# Predictions of a model fitted to DFT for real and hypothetical materials (not first-principles results)

Compound	Theory	Interface energy [J/m²]
interface between YGa$_{2}$ and 6H-SiC(000$\bar{1}$)	ML-r2SCAN	1.71
V2AlC on AlGaN2(000-1)	ML-r2SCAN	-0.30
interface between Gd and 3C-SiC(001)	ML-r2SCAN	0.74
interface between MoPt$_{2}$Si$_{3}$ and Ge(110)	ML-r2SCAN	0.72